Machine-learning estimates, not calculations

Compound; Functional; Remark; Work of separation per unit area [J/m²]
Pnma PdSi(011) on P4/nmm LaOF(101); ML-predicted r2SCAN+rVV10; this method failed a lab check: work of separation; 1.1
P213 PdGa(100) on Fm-3m HgF2(111); ML-predicted r2SCAN+rVV10; this method failed a lab check: work of separation; 1.58
TaO₂(100) [P4₂/mnm]/LaCd(110) [Pm3̄m] interface; ML-predicted r2SCAN+rVV10; -; 1.45
Fd-3m ZrMo2(111) on Fm-3m Li2S(111); ML-predicted r2SCAN+rVV10; this method failed a lab check: work of separation; 1.16
CrO₂(110) [P4₂/mnm]/W₂C(010) [Pbcn] interface; ML-predicted r2SCAN+rVV10; -; 3.03
W₂C(010) [Pbcn]/MoTe₂(001) [P2₁/m] interface; ML-predicted r2SCAN+rVV10; -; 1.66
F-43m ZnS(110) on Cmc21 Bi2SiO5(100); ML-predicted r2SCAN+rVV10; -; 0.7
WN(101̄0) [P6̄m2]/Cr₃C₂(100) [Pnma] interface; ML-predicted r2SCAN+rVV10; -; 3.44